Machine-learning estimates, not calculations

crystal; method; remark; work of separation [J/m²]
KCl (001) (rock salt type) with a Ce (001) overlayer; surrogate r2SCAN+rVV10; this method failed a lab check: a work of adhesion's change between two substrates; 0.38
Pa (110)/Mg2PN3 (100) interface; surrogate r2SCAN+rVV10; this method failed a lab check: work of separation; 2.73
FeSi (100)/ScNiBi (100) interface; surrogate r2SCAN+rVV10; -; 2.77
Nb2AlC (0001)/ZnGeAs2 (110) interface; surrogate r2SCAN+rVV10; this method failed a lab check: work of separation; 3.23
I4/mmm NbPd3(112) on P-3m1 TiTe2(0001); surrogate r2SCAN+rVV10; -; 1.56
P63/mmc AuSn(0001) on Pm-3m PrHg(100); surrogate r2SCAN+rVV10; -; 3
Be (10-11)/MoP (10-10) interface; surrogate r2SCAN+rVV10; -; 2.31
α-W (111)/Nb3B2 (100) interface; surrogate r2SCAN+rVV10; -; 5.65
SrNbO3 (100)/Al (100) interface; surrogate r2SCAN+rVV10; -; 1.82
P6/mmm NbAu2(10-11) on I-4 ZnGa2S4(100); surrogate r2SCAN+rVV10; this method failed a lab check: work of separation; 1.33
ZrSi2 (010)/TaB2 (0001) interface; surrogate r2SCAN+rVV10; -; 5.18
Y4C5 (100)/FeRh (100) interface; surrogate r2SCAN+rVV10; -; 2.22